Machine-learning estimates for real and hypothetical materials.

## YOsIr (space group P4322)
ML-r²SCAN results
resistivity at 300 K: 101 μΩ cm

## D03 Mg3Tb
ML-r²SCAN results
resistivity at 300 K: 13.3 μΩ cm

## barium cobalt silicide (Ba3Co4Si16) (space group I4/mmm)
ML-PBEsol results
resistivity at 300 K: 58 μΩ cm

## Ho5Pd2In4 (space group Pbam)
ML-r²SCAN results
resistivity at 300 K: 53 μΩ cm